Estimated by a model fitted to DFT

We ran ML-estimated HSE06 on a nearest-neighbor pair of a Cr atom at an interstitial site and Be at a Cu site in cuprite Cu2O (remark: shallow levels aren't counted) and found that its E(+1/0) − E_VBM is 1.66 eV.

When interstitial sodium beside a Mn_i interstitial in diamond cubic Si is calculated with ML-HSE06 (remark: shallow levels aren't counted), the transition level above valence band (+2/+1) is 0.65 eV.

When a vacancy on the silicon site beside bismuth replacing a silicon atom in 4H-SiC in P63mc is calculated with ML-HSE06, the pair binding energy at total charge -1 is 1.81 eV.

When a V_O vacancy next to a N atom at an interstitial site in alpha-quartz SiO2 in P3221 is calculated with surrogate HSE06 (remark: shallow levels aren't counted), the (+2/+1) level measured from the valence band maximum is 0.45 eV.

When a complex of substitutional Re on the Ga sublattice and interstitial Cu in wurtzite GaN in P63mc is calculated with surrogate HSE06 (remark: shallow levels aren't counted), the position of the +2/+1 level above the VBM is 1.94 eV.

When a complex of one Ga atom in an interstitial position and an extra Cr atom between lattice sites at nearest-neighbour separation in InGaZnO4 in P2/m (an ordered alloy) is calculated with ML-estimated HSE06, the binding energy of the +3 complex is 0.52 eV.

We ran ML-estimated r2SCAN on vacancy-assisted La on B sites (with V_B) with charge +3 in BAs in F-43m (zinc-blende) and found that its migration barrier is 3.85 eV.

We ran surrogate HSE06 on the nearest-neighbour configuration of an interstitial H atom and the W_Hf substitutional defect in HfO2 in Pca21 (remark: shallow levels aren't counted) and found that its transition level above valence band (-3/-4) is 5.27 eV.

When P on O's site next to interstitial Cr in hexagonal La2O3 is calculated with estimated HSE06, the binding energy of the +3 complex is 0.92 eV.

We ran surrogate HSE06 on Si at a site normally held by C in the first coordination shell of a single Sn atom replacing C in C in Fd-3m (remark: shallow levels aren't counted) and found that its charge transition level (+2/+1) below the conduction band minimum is 5.1 eV.

When Ta on Sn's site next to interstitial H in α-SnO in P4/nmm is calculated with ML-predicted HSE06, the complex binding energy for total charge +2 is -0.14 eV.

When substitutional As on the Si sublattice next to a Mg_Ge substitution in SiGe, ordered as zinc blende (the real alloy is random) is calculated with surrogate HSE06, the binding energy of the complex formed via As_Si(+1) + Mg_Ge(-2) → As_Si–Mg_Ge(-1) is 1.2 eV.

When a boron atom occupying a magnesium site beside a silver atom occupying a magnesium site in rock-salt MgO is calculated with ML-HSE06, the pair binding energy at total charge -1 is 0.55 eV.

We ran estimated HSE06 on a complex of a single Mo atom replacing B and the Ge_B substitutional defect at nearest-neighbour separation in bulk hexagonal BN (remark: shallow levels aren't counted) and found that its transition level above valence band (-1/-2) is 5.27 eV.

When the Cr_i defect with an extra Cr atom between lattice sites as its nearest neighbour in germanium is calculated with ML-HSE06 (remark: shallow levels aren't counted), the +2/+1 level relative to the VBM is 0.34 eV.

We ran ML-estimated HSE06 on a complex of interstitial H and a N interstitial in bixbyite In2O3 in Ia-3 (remark: shallow levels aren't counted) and found that its CBM-referenced depth of ε(+4/+3) is 2.51 eV.